1. MgSr<sub>2</sub>Si<sub>2</sub>O<sub>7</sub> in C2/c, monoclinic, (101) face, from the bulk band edges: ML-r2SCAN ionization energy 6.8 eV
2. berlinite-type GaPO<sub>4</sub> (01−12) with a Na (110) overlayer: ML-r²SCAN+rVV10 with HSE06 band edges electron barrier 1.7 eV
3. SnBeAsP in I2<sub>1</sub>2<sub>1</sub>2<sub>1</sub>, orthorhombic, aluminum-on-beryllium substitution: ML-r²SCAN with HSE06 band edges (remark: further charges may be stable) transition level above valence band (+1/0) 1.3 eV
4. ordered Ti<sub>2</sub>NbSi<sub>0.5</sub>Ge<sub>1.5</sub> in P4/mbm, tetragonal: ML-r2SCAN phonon-limited resistivity at 300 K 41 μΩ cm